# Properties predicted by machine learning for real and hypothetical materials (not calculations)

crystal & space group & functional & m$_{h}$* [m₀] \\
\hline
monoclinic Mg$_{2}$BePN & P2$_{1}$/m & ML-r2SCAN & 0.46 \\